Rough figures, taken from calculations and perturbed at random

Compound  Case  Theory  Remark  Binding energy Eb for neutral defects (energy released on pairing) [eV]
diamond cubic Si  complex formed by a substitutional tin atom and a nickel interstitial defect  approximate hybrid DFT (HSE06)  Sn_Si–Ni_i(0) is lower with its parts further apart  -0.24